compound & symmetry & system & theory & remark & defect's formation energy in mid-gap, under the growth that favours it [eV] \\
\hline
rhombohedral Li2TaAsO6 & R3 & antisite Li on the As sublattice & an ML model of the study of a defect (r2SCAN, against HSE06's band edges) & further charges may be stable & 3.9 \\